Surrogate-model predictions

Within ML-HSE06 hybrid DFT, the H-Be pair ($\mathrm{H_{i}}$–$\mathrm{Be_{i}}$) in hexagonal GaN (remark: shallow levels aren't counted) is found to have an E$_c$ − ε(3+/+) of 1.76 eV.